ML-r2SCAN with HSE06's shift predicts that glassy Ge0.07As0.2Sb0.12Se0.61 (remark: a learned potential made the glass; this method failed a lab check) has an estimated band gap energy by the Tauc method of 1.54 eV.
ML-r2SCAN+U predicts that rhombohedral Tl4CaO3 (R-3m) has an average linear thermal expansion coefficient at room temperature of 22.1 ppm/K.
ML-r2SCAN with HSE06 band edges gives sulfur on the francium site in rhombohedral FrAuH2 (R-3m) (remark: further charges may be stable) a donor level (1+/0) above E_v of 1.42 eV.
ML-r2SCAN+rVV10 gives orthorhombic HfZrOsPdSb2 (Pmm2) a m_h* of 0.69 mₑ.
ML-r2SCAN+rVV10 gives CuSbS3 (Pnma) a heat of formation of -0.21 eV atom⁻¹.
ML-r2SCAN with HSE06 band edges gives the ScCu2Ga–AlGaN2(10-10) interface (remark: this method failed a lab check) a φ_Bn of 1.68 eV.
ML-r²SCAN gives a neutral germanium monovacancy in orthorhombic Pt3Ge (Pmmn) (Ge-rich conditions) a defect formation energy of 1.46 eV.
ML-r²SCAN gives the (100) facet of monoclinic CdTi4(AsO4)6 (P2_1/c) (from the bulk band edges) an ionization potential of 8.75 eV.
ML-r²SCAN predicts that Hf5Ge3 on AlGaAs2(001) has an energy per unit interface area of 0.42 J/m^2.
ML-r²SCAN gives orthorhombic CaRhPdAl5 (Imm2) a heat of formation of -0.68 eV atom⁻¹.
ML-r2SCAN+rVV10 predicts that Ir(001)/BeAl2O4(101) (remark: this method failed a lab check) has an ideal work of separation of 1.75 J/m^2.
ML-r²SCAN gives orthorhombic CsNaPdSb2 (Cmcm) a heat of formation of -0.55 eV atom⁻¹.